Machine-learning estimates, not calculations

Within ML-HSE06, Cd_B-Be_B in cubic BAs in F-43m, #216 (remark: shallow levels aren't counted) is found to have a transition level below conduction band (0/-1) of 1.4 eV.
Y_Zr-C_Zr in monoclinic ZrO2 was studied in surrogate HSE06, where its binding energy (positive if they attract) (C_Zr(+3) + Y_Zr(0) → C_Zr–Y_Zr(+3)) equals 0.97 eV.
Fe on Al's site next to interstitial Cu in alpha-Al2O3 in R-3c was studied in ML-HSE06, where its binding energy (positive if they attract) (Fe_Al(0) + Cu_i(+1) → Fe_Al–Cu_i(+1)) equals 0.54 eV.
Sn_C-Re_Si in 4H-SiC was studied in ML-predicted HSE06, where its binding energy (positive if they attract) (between neutral defects) equals 0.83 eV.